Crystal & Symmetry & System & Theory & Remark & Result \\
\hline
Li₃Pd₈Sn₄Tb(1 0 0) surface & Pm & - & ML-RPBE & - & CO adsorption energy using the revised PBE functional of Hammer, Hansen and Nørskov -0.86 eV \\
ML α-In$_2$Se$_3$ (tetrahedral In down)/Ru(0001) & - & - & ML-r2SCAN+rVV10 with HSE06 band edges & this method failed a lab check & E$_c$ − E$_F$ at the interface 0.15 eV \\
Ca$_2$InVO$_6$ & P2$_1$/c, monoclinic & (011) surface plane & ML-r2SCAN & - & valence band maximum below the vacuum level 5.51 eV \\
Re(0001)/Sr-terminated orthorhombic perovskite-structured SrHfO$_3$(101) interface & - & - & ML-r2SCAN+rVV10 with HSE06 band edges & - & E$_c$ − E$_F$ at the interface 2.35 eV \\
ZnSnAs$_2$(100) (I$\bar{4}$2d) on a CuInS$_2$(101) (I$\bar{4}$2d) substrate & - & - & ML-r2SCAN+rVV10 with HSE06 band edges & - & VBM of ZnSnAs$_2$ relative to CuInS$_2$ 0.53 eV \\
LiRbS & Pnma & Li and Rb on each other's sites, charge: 0 & ML-r2SCAN+rVV10 & - & close anti-site pair energy 1.67 eV \\
Au$_5$ZnAs & P4/mmm, tetragonal & (001) surface plane & ML-r2SCAN & - & work function Φ 5.04 eV \\
amorphous Al30Sb8Te62 & - & - & ML-r2SCAN+rVV10 & a learned potential made the glass & elastic modulus (E) 25.4 GPa \\